{"compound": "CrMn5W2", "space_group": "C2", "method": "ML-DFT (r2SCAN)", "free-carrier plasma frequency [eV]": 1.99}
{"compound": "orthorhombic MgN2Si", "space_group": "Pna21", "system": "Mg diffusion via vacancies, ion charge: 2, path: the easiest", "method": "ML-r2SCAN on a learned potential's paths", "barrier height for migration [eV]": 0.63}